- Ag₃Cu₉HfSrP₂₆ (I4̄2d, tetragonal): ML-r2SCAN + spin-orbit coupling spin splitting of the valence band 0.1 meV
- H₃AlO₃ (P1̄, triclinic): ML-r2SCAN + spin-orbit coupling spin splitting of the valence band 0.0 meV